amorphous Sb72Ti25B3 oxide was studied in ML-r2SCAN+rVV10 (remark: a learned potential made the glass), where its mass density ρm equals 5.25 g cm⁻³. Within ML-r2SCAN+rVV10, melt-quenched amorphous GeSiS (atomic ratio Ge:Si:S = 15:63:22) (remark: a learned potential made the glass) is found to have a mass density ρm of 3.11 g cm⁻³. Within ML-r²SCAN, amorphous Ni72Mg28 (remark: a learned potential made the glass) is found to have a mass density ρm of 6.53 g cm⁻³. Within ML-r2SCAN+rVV10, amorphous Al52Si28Zr20 oxynitride with 35% N (remark: a learned potential made the glass) is found to have a mass density ρm of 3.60 g cm⁻³. amorphous Fe49B22Zr29 was studied in ML-r²SCAN (remark: a learned potential made the glass), where its mass density ρm equals 6.90 g cm⁻³. Within ML-r2SCAN+rVV10, amorphous S57Pb23Ti20 oxide (remark: a learned potential made the glass) is found to have a mass density ρm of 4.34 g cm⁻³. Within ML-r2SCAN+rVV10, amorphous Hf74Mg19Al7 oxynitride with 50% N (remark: a learned potential made the glass) is found to have a mass density ρm of 8.69 g cm⁻³. Within ML-r2SCAN+rVV10, amorphous As31Mg27Si24Ge18 oxide (remark: a learned potential made the glass) is found to have a mass density ρm of 3.55 g cm⁻³. melt-quenched amorphous Si18.4Al6.8Pb6La6.4O62.5 was studied in ML-r2SCAN+rVV10 (remark: a learned potential made the glass), where its mass density ρm equals 4.30 g cm⁻³. Within ML-r2SCAN+rVV10, amorphous Y40Ge33In27 (remark: a learned potential made the glass) is found to have a mass density ρm of 5.91 g cm⁻³. Within ML-r2SCAN+rVV10, amorphous Ge37Sb15Se30Te18 (remark: a learned potential made the glass) is found to have a mass density ρm of 5.23 g cm⁻³. Within ML-r²SCAN, a-Zr8MoSi (remark: a learned potential made the glass) is found to have a mass density ρm of 6.61 g cm⁻³. Within ML-r2SCAN+rVV10, amorphous Si73In27 oxide (remark: a learned potential made the glass) is found to have a mass density ρm of 3.33 g cm⁻³. Within ML-r2SCAN+rVV10, melt-quenched amorphous W22.1Sn3.9O74 (remark: a learned potential made the glass) is found to have a mass density ρm of 5.53 g cm⁻³. amorphous Si32Mg32S36 was studied in ML-r2SCAN+rVV10 (remark: a learned potential made the glass), where its mass density ρm equals 2.43 g cm⁻³. melt-quenched amorphous Ga23.5Mg10.1In8.4O58 was studied in ML-r2SCAN+rVV10 (remark: a learned potential made the glass), where its mass density ρm equals 5.18 g cm⁻³. melt-quenched amorphous Hf14.9Si10.4Zr5.5Sr3.8O65.4 was studied in ML-r2SCAN+rVV10 (remark: a learned potential made the glass), where its mass density ρm equals 6.04 g cm⁻³. amorphous Ga33Bi56In11 was studied in ML-r2SCAN+rVV10 (remark: a learned potential made the glass), where its mass density ρm equals 7.54 g cm⁻³. amorphous Co51La30W19 oxide was studied in ML-r2SCAN+rVV10 (remark: a learned potential made the glass), where its mass density ρm equals 6.21 g cm⁻³. Within ML-r²SCAN, a-FeNbSiB (atomic ratio Fe:Nb:Si:B = 64:15:18:3) (remark: a learned potential made the glass) is found to have a mass density ρm of 7.24 g cm⁻³. amorphous Ni54C46 oxide was studied in ML-r2SCAN+rVV10 (remark: a learned potential made the glass), where its mass density ρm equals 4.03 g cm⁻³. a-FeCoNi (atomic ratio Fe:Co:Ni = 55:37:8) was studied in ML-r²SCAN (remark: a learned potential made the glass), where its mass density ρm equals 8.16 g cm⁻³. Within ML-r2SCAN+rVV10, melt-quenched amorphous Si31Ge2.3O66.7 (remark: a learned potential made the glass) is found to have a mass density ρm of 2.31 g cm⁻³. Within ML-r2SCAN+rVV10, melt-quenched amorphous B13.7Si9.5Hf9.1Ta2.8O64.9 (remark: a learned potential made the glass) is found to have a mass density ρm of 4.43 g cm⁻³.